Estimates for ideal, clean interfaces

hexagonal LiPd(0001) grown on TiO2(100) (P4_2/mnm) by ML-predicted r²SCAN+rVV10 (remark: this method failed a lab check: work of separation) → work of separation (WoS) 2.16 J m-2
tetragonal FePt(101) grown on rhombohedral HgIn(10-14) by ML-predicted r²SCAN+rVV10 → work of separation (WoS) 2.24 J m-2
P63/mmc Ru(0001) on R-3m LaCuO2(01-12) by ML-predicted r²SCAN+rVV10 (remark: this method failed a lab check: work of separation) → work of separation (WoS) 1.61 J m-2
cubic MgAu(111) grown on tetragonal Ta2B(101) by ML-predicted r²SCAN+rVV10 → work of separation (WoS) 2.91 J m-2
hexagonal AlN(10-10) grown on rhombohedral Y6WO12(01-12) by ML-predicted r²SCAN+rVV10 → work of separation (WoS) 1.98 J m-2
cubic PbS(110) grown on monoclinic BiSe2(100) by ML-predicted r²SCAN+rVV10 → work of separation (WoS) 0.82 J m-2
L12 ThRh3(111) grown on TiSi2(010) (Fddd) by ML-predicted r²SCAN+rVV10 → work of separation (WoS) 4 J m-2
R3c BiFeO3(11-20) on Fm-3m LiBr(110) by ML-predicted r²SCAN+rVV10 → work of separation (WoS) 1.05 J m-2
cubic ZnSe(110) grown on rhombohedral NaTmS2(10-14) by ML-predicted r²SCAN+rVV10 → work of separation (WoS) 0.51 J m-2
fcc Cu(111) grown on rock-salt SrPo(100) by ML-predicted r²SCAN+rVV10 (remark: this method failed a lab check: work of separation) → work of separation (WoS) 1.08 J m-2
tetragonal MnGa(001) grown on orthorhombic Zn2SnO4(001) [spinel (100)] by ML-predicted r²SCAN+rVV10 (remark: this method failed a lab check: work of separation) → work of separation (WoS) 2.29 J m-2
Ca(111) on C(111) (diamond structure) by ML-predicted r²SCAN+rVV10 (remark: this method failed its lab check) → interfacial cleavage energy 1.62 J m-2
Fm-3m TiN(100) on P63/mmc Er(0001) by ML-predicted r²SCAN+rVV10 → work of separation (WoS) 2.54 J m-2
α-Ta(111) grown on tetragonal WSi2(110) by ML-predicted r²SCAN+rVV10 → work of separation (WoS) 4.9 J m-2
hexagonal Zr5Al3C(10-10) grown on hexagonal Ru(10-10) by ML-predicted r²SCAN+rVV10 → work of separation (WoS) 4.62 J m-2
Cmc21 MoP2(010) on Cmcm ScSi(001) by ML-predicted r²SCAN+rVV10 → work of separation (WoS) 1.95 J m-2
tetragonal ZrAl3(001) grown on fcc Au(100) by ML-predicted r²SCAN+rVV10 → work of separation (WoS) 3.47 J m-2
P6222 NbSi2(10-11) on R-3m Bi(01-12) by ML-predicted r²SCAN+rVV10 → work of separation (WoS) 1.43 J m-2
cubic ScAl3(111) grown on marcasite-type NiSb2(010) by ML-predicted r²SCAN+rVV10 → work of separation (WoS) 1.56 J m-2
P63/mmc Sr(0001) on F-43m AlP(100) by ML-predicted r²SCAN+rVV10 (remark: this method failed a lab check: work of separation) → work of separation (WoS) 2.13 J m-2
rhombohedral PdCoO2(0001) grown on tetragonal Pd4Se(100) by ML-predicted r²SCAN+rVV10 → work of separation (WoS) 3.74 J m-2
hexagonal PtSb(10-11) grown on rhombohedral SrNiF6(11-20) by ML-predicted r²SCAN+rVV10 (remark: this method failed a lab check: work of separation) → work of separation (WoS) 1.23 J m-2
I41/amd Sn(100) on I4/mmm In(101) by ML-predicted r²SCAN+rVV10 → work of separation (WoS) 1.04 J m-2
P-3m1 Ta2C(01-11) on P4/mmm TiAl(001) by ML-predicted r²SCAN+rVV10 → work of separation (WoS) 4.34 J m-2
hexagonal Mg(10-10) grown on zircon-type GdVO4(110) by ML-predicted r²SCAN+rVV10 (remark: this method failed a lab check: work of separation) → work of separation (WoS) 1.16 J m-2
tetragonal NbAs(101) grown on tetragonal Ba2ZnN2(101) by ML-predicted r²SCAN+rVV10 (remark: this method failed a lab check: work of separation) → work of separation (WoS) 0.86 J m-2
hexagonal MoSe2(0001) grown on PbFCl-type LaSF(101) by ML-predicted r²SCAN+rVV10 → work of separation (WoS) 0.27 J m-2
I4/mcm TiSb2(101) on P63/mmc Lu(10-10) by ML-predicted r²SCAN+rVV10 → work of separation (WoS) 2.46 J m-2
L21 Co2MnAl(100) grown on chalcopyrite AgInTe2(001) by ML-predicted r²SCAN+rVV10 (remark: this method failed a lab check: work of separation) → work of separation (WoS) 2.1 J m-2
YTaO4(−111) (M′-fergusonite type) covered by La(111) by ML-predicted r²SCAN+rVV10 (remark: this method failed a lab check: a work of adhesion's change between two substrates) → interfacial cleavage energy 1.38 J m-2
antiperovskite Ti3InN(100) grown on tetragonal SrNb4O6(001) by ML-predicted r²SCAN+rVV10 → work of separation (WoS) 3.31 J m-2
orthorhombic ScSi(010) grown on fcc Rh(100) by ML-predicted r²SCAN+rVV10 → work of separation (WoS) 4.74 J m-2